ML-HSE06 hybrid DFT predicts that the V<sub>Dy</sub> defect in DyOCl [R-3m] (remark: further charges may be stable; 4f levels left out) has a charge-state transition level (1-/0) referenced to the VBM of 1.65 eV.
ML-HSE06 hybrid DFT gives the F<sub>O</sub> defect in Nd<sub>4</sub>Ti<sub>3</sub>Al<sub>2</sub>O<sub>15</sub> [P-3m1] (remark: further charges may be stable; 4f levels left out) a charge-state transition level (1-/0) referenced to the VBM of 4.29 eV.